A fitted model's guesses for known or invented materials (not calculations)

With ML-DFT-r2SCAN, we obtain for orthorhombic InZnTlF6 (space group Imma) an energy separation between the two highest valence bands of 0.247 eV.
Calculations on C9Li15ClN2O3 (space group P21) with ML-r2SCAN+rVV10 yield an energy separation between the two highest valence bands of 0.003 eV.
Calculations on monoclinic La2C2O7 (space group P21/c) with ML-DFT-r2SCAN yield an energy separation between the two highest valence bands of 0.006 eV.
With ML-r2SCAN+rVV10, we obtain for SrCd2Cl6 (space group C2/m) an energy separation between the two highest valence bands of 0.005 eV.
Calculations on PCl3 (space group Pnma) with ML-r2SCAN+rVV10 yield an energy separation between the two highest valence bands of 0.000 eV.
With ML-r2SCAN+rVV10, we obtain for monoclinic Nb3ClOF16 (space group C2/c) an energy separation between the two highest valence bands of 0.001 eV.
Calculations on Li2Mg2Ge4O11 (space group P-1) with ML-DFT-r2SCAN yield an energy separation between the two highest valence bands of 0.016 eV.
With ML-DFT-r2SCAN, we obtain for cubic Cs4Ba3P3O12Cl (space group P-43n) an energy separation between the two highest valence bands of 0.000 eV.
Calculations on NbB3O6 (space group Pm) with ML-DFT-r2SCAN yield an energy separation between the two highest valence bands of 0.616 eV.
With ML-r2SCAN+rVV10, we obtain for ScZrF7 (space group P21) an energy separation between the two highest valence bands of 0.001 eV.
Calculations on trigonal Cd9Na7CsSF30 (space group P312) with ML-DFT-r2SCAN yield an energy separation between the two highest valence bands of 1.263 eV.
Calculations on tetragonal Ag2Ga2In9Cs3Se19 (space group P-42m) with ML-DFT-r2SCAN yield an energy separation between the two highest valence bands of 0.003 eV.
Calculations on cubic WBa4O7 (space group F-43m) with ML-DFT-r2SCAN yield an energy separation between the two highest valence bands of 0.002 eV.
Calculations on triclinic MnZr2K2As2Se3O6 (space group P-1) with ML-r2SCAN+rVV10 yield an energy separation between the two highest valence bands of 0.268 eV.
With ML-DFT-r2SCAN, we obtain for monoclinic Sr4SeS3O16 (space group C2/c) an energy separation between the two highest valence bands of 0.031 eV.
With ML-DFT-r2SCAN, we obtain for orthorhombic CaNaP3O9 (space group P212121) an energy separation between the two highest valence bands of 0.001 eV.